Machine-learning estimates, not calculations

ML-r2SCAN+rVV10 run on KInTe2(110) grown on MgBe2N2(10-11) finished: work of separation = 0.4 J m-2
ML-r2SCAN+rVV10 run on CrO2(100) grown on Co2B(110) finished: work of separation = 2.3 J m-2
ML-r2SCAN+rVV10 run on P6/mmm CoSn(0001) on P63/mmc Mg(10-10) finished: work of separation = 2.4 J m-2
ML-r2SCAN+rVV10 run on Ti2N(110) grown on LaOF(101) (remark: this method failed a lab check: work of separation) finished: work of separation = 1.7 J m-2
ML-r2SCAN+rVV10 run on R-3m NaHF2(01-12) on P31c Ge3N4(10-10) finished: work of separation = 1.1 J m-2
ML-r2SCAN+rVV10 run on Tc(10-10) grown on LaS(100) finished: work of separation = 2.1 J m-2
ML-r2SCAN+rVV10 run on F-43m YNiSb(110) on P42/mnm ZnF2(100) finished: work of separation = 1.6 J m-2
ML-r2SCAN+rVV10 run on Im-3m Mo(111) on Pm-3m TlCl(100) (remark: this method failed a lab check: work of separation) finished: work of separation = 1.2 J m-2
ML-r2SCAN+rVV10 run on Fm-3m Al(111) on R-3m RbLaS2(0001) (remark: this method failed a lab check: work of separation) finished: work of separation = 0.2 J m-2
ML-r2SCAN+rVV10 run on CuInSe2(110) grown on PtS(101) finished: work of separation = 0.8 J m-2
ML-r2SCAN+rVV10 run on LiH(100) grown on Na2O(111) finished: work of separation = 0.4 J m-2
ML-r2SCAN+rVV10 run on ZrGe2(010) grown on V(100) finished: work of separation = 3.9 J m-2
ML-r2SCAN+rVV10 run on TlBr(110) grown on LaTaO4(100) finished: work of separation = 0.9 J m-2
ML-r2SCAN+rVV10 run on Mo(110) grown on Ti3O(0001) finished: work of separation = 5.6 J m-2
ML-r2SCAN+rVV10 run on TiAlN2(001) [rock salt (100)] grown on AgCoO2(10-10) (remark: this method failed a lab check: work of separation) finished: work of separation = 2.4 J m-2
ML-r2SCAN+rVV10 run on V2AlC(0001) grown on Ti3InN(100) finished: work of separation = 4.3 J m-2
ML-r2SCAN+rVV10 run on tetragonal ZrO2(100) grown on cubic LaAlO3(110) finished: work of separation = 2.3 J m-2
ML-r2SCAN+rVV10 run on Pd7Se4(110) grown on FeAs2(001) (remark: this method failed a lab check: work of separation) finished: work of separation = 2.3 J m-2
ML-r2SCAN+rVV10 run on ZnSiN2(010) grown on AgYTe2(001) finished: work of separation = 1 J m-2
ML-r2SCAN+rVV10 run on P6/mmm BaAg5(11-21) on I4/mcm Ta5Ge3(101) finished: work of separation = 2.6 J m-2
ML-r2SCAN+rVV10 run on AgMg(110) on Ta2C(01−12) (anti-CdI2 structure) (remark: this method has passed no lab check, and failed one on pairs that react) finished: work of separation = 2.4 J m-2
ML-r2SCAN+rVV10 run on Dy(0001) grown on Cs2SnCl6(111) (remark: this method failed a lab check: work of separation) finished: work of separation = 1.6 J m-2
ML-r2SCAN+rVV10 run on Pm-3n V3Sn(110) on R-3m PdCoO2(0001) finished: work of separation = 5.7 J m-2
ML-r2SCAN+rVV10 run on Ni3Ge(111) grown on Cu3Al(100) finished: work of separation = 3.9 J m-2